Estimates for ideal, clean interfaces

ML-predicted r²SCAN+rVV10 predicts that trigonal La₂O₂Se (01-11)/orthorhombic InBr (010) has a work of separation of 0.4 J/m².
ML-predicted r²SCAN+rVV10 gives L12-ordered CuAu₃ (100)/oP₁₀-CrB₄ (100) a work of separation of 3.4 J/m².
ML-predicted r²SCAN+rVV10 predicts that a La (111)/lithium niobate-structured LiTaO₃ (10−10) stack (remark: this method failed a lab check: a work of adhesion's change between two substrates) has a work of separation of 1.7 J/m².
ML-predicted r²SCAN+rVV10 gives triclinic Ca₂V₂O₇ (101)/orthorhombic Si₂N₂O (110) a work of separation of 1.4 J/m².
ML-predicted r²SCAN+rVV10 predicts that NaCl-type TbAs (100)/cubic LuPd (100) has a work of separation of 2.1 J/m².
ML-predicted r²SCAN+rVV10 gives Pm-3m NiAl(110) on C2/m Nb2Se(100) a work of separation of 2.1 J/m².
ML-predicted r²SCAN+rVV10 predicts that P63/mmc Ru(0001) on I41/amd YVO4(100) (remark: this method failed a lab check: work of separation) has a work of separation of 1.1 J/m².
ML-predicted r²SCAN+rVV10 gives a Pt (111)/N-terminated ε-Fe2N-structured Ta₂N (−12−11) stack (remark: this method has passed no lab check, and failed one on pairs that react) a work of separation of 4.2 J/m².
ML-predicted r²SCAN+rVV10 predicts that hexagonal Be (10-11)/cubic RbAu (110) (remark: this method failed a lab check: work of separation) has a work of separation of 1.3 J/m².
ML-predicted r²SCAN+rVV10 predicts that hexagonal MnBi (10-10)/tetragonal CuInSe₂ (110) (remark: this method failed a lab check: work of separation) has a work of separation of 1.1 J/m².
ML-predicted r²SCAN+rVV10 gives R-3m RbTmO2(0001) on R-3m YOF(0001) a work of separation of 0.2 J/m².
ML-predicted r²SCAN+rVV10 gives P-3m1 Nd2O2S(0001) on Pm-3m LaAlO3(110) a work of separation of 1.5 J/m².
ML-predicted r²SCAN+rVV10 predicts that a K (110)/CuAl2-structured Ta₂Si (101) stack (remark: this method has passed no lab check, and failed one on pairs that react) has a work of separation of 1 J/m².
ML-predicted r²SCAN+rVV10 predicts that ζ-Fe2N-type W₂C (101)/trigonal MgAl₂C₂ (0001) (remark: this method failed a lab check: work of separation) has a work of separation of 2.9 J/m².
ML-predicted r²SCAN+rVV10 predicts that tetragonal FePt (101)/hexagonal BeO (10-10) (remark: this method failed a lab check: work of separation) has a work of separation of 0.7 J/m².
ML-predicted r²SCAN+rVV10 predicts that Pm-3m HoMg(110) on Pnma YF3(111) (remark: this method failed a lab check: work of separation) has a work of separation of 1.2 J/m².
ML-predicted r²SCAN+rVV10 predicts that Pm-3m ErMg(111) on Fm-3m LiBr(110) (remark: this method failed a lab check: work of separation) has a work of separation of 0.7 J/m².
ML-predicted r²SCAN+rVV10 predicts that cubic YIr₂ (111)/face-centered cubic Pt (100) has a work of separation of 4.9 J/m².
ML-predicted r²SCAN+rVV10 predicts that orthorhombic NiGe (101)/monoclinic BaBiO₃ (111) (remark: this method failed a lab check: work of separation) has a work of separation of 1.7 J/m².
ML-predicted r²SCAN+rVV10 predicts that orthorhombic Cu₃Sn (100)/full-Heusler Co₂FeAl (110) has a work of separation of 3.3 J/m².
ML-predicted r²SCAN+rVV10 predicts that γ-Ni (111)/C-type Lu₂Si₂O₇ (110) (remark: this method failed a lab check: work of separation) has a work of separation of 1.1 J/m².
ML-predicted r²SCAN+rVV10 predicts that Pm-3m BaNbO3(100) on I-43d Y2C3(100) has a work of separation of 2.1 J/m².
ML-predicted r²SCAN+rVV10 gives half-Heusler LiAlSi (110)/tetragonal AlGaAs₂ (100) [zincblende (110)] a work of separation of 2 J/m².
ML-predicted r²SCAN+rVV10 gives hexagonal LaCu₂ (10-11)/B2 HoHg (111) a work of separation of 2.2 J/m².